# Approximate values from a learned model for possibly hypothetical materials (not calculations)

Crystal; Theory; Remark; n-SBH [eV]
gold(111)/monolayer platinum diselenide junction; ML-r2SCAN+rVV10 with HSE06 band edges; this method failed a lab check; 0.80
1T-TaSe₂/monolayer zirconium diselenide junction; ML-r2SCAN+rVV10 with HSE06 band edges; this method failed a lab check; 0.26
osmium(101̄0)/monolayer bismuth telluride junction; ML-r2SCAN+rVV10 with HSE06 band edges; this method failed a lab check; -0.48
Ta₂Se/monolayer WSi₂N₄ junction; ML-r2SCAN+rVV10 with HSE06 band edges; this method failed a lab check; 0.84
monolayer arsenene on HfN(100); ML-r2SCAN+rVV10 with HSE06 band edges; this method failed a lab check; 0.44
iridium(100)/monolayer arsenene junction; ML-r2SCAN+rVV10 with HSE06 band edges; this method failed a lab check; 0.95
cobalt disilicide (111)/monolayer bismuth oxychloride junction; ML-r2SCAN+rVV10 with HSE06 band edges; this method failed a lab check; 0.24
lead(111)/monolayer tin disulfide junction; ML-r2SCAN+rVV10 with HSE06 band edges; this method failed a lab check; 0.16
copper(110)/monolayer zirconium disulfide junction; ML-r2SCAN+rVV10 with HSE06 band edges; this method failed a lab check; 0.35
monolayer ZrS2 on AuAl2(111); ML-r2SCAN+rVV10 with HSE06 band edges; this method failed a lab check; 0.36
niobium diselenide/monolayer tin diselenide junction; ML-r2SCAN+rVV10 with HSE06 band edges; this method failed a lab check; 0.61
monolayer PbI2 on Pt(111); ML-r2SCAN+rVV10 with HSE06 band edges; this method failed a lab check; 0.59
monolayer WS2 on In(001); ML-r2SCAN+rVV10 with HSE06 band edges; this method failed a lab check; 0.48
niobium carbide (100)/monolayer WSi₂N₄ junction; ML-r2SCAN+rVV10 with HSE06 band edges; this method failed a lab check; 0.48
zirconium silicon telluride/monolayer antimony telluride junction; ML-r2SCAN+rVV10 with HSE06 band edges; this method failed a lab check; 0.39
monolayer α-In2Se3 (tetrahedral In down) on Ru(10-10); ML-r2SCAN+rVV10 with HSE06 band edges; this method failed a lab check; 0.24